# Properties predicted by machine learning

| compound | functional | remark | hole barrier from the first layer into the second [eV] |
|---|---|---|---|
| In0.4375Al0.3125Ga0.25P/InP interface, strained to GaAs (001) | ML-HSE06 + spin-orbit coupling | this method failed a lab check | -0.34 |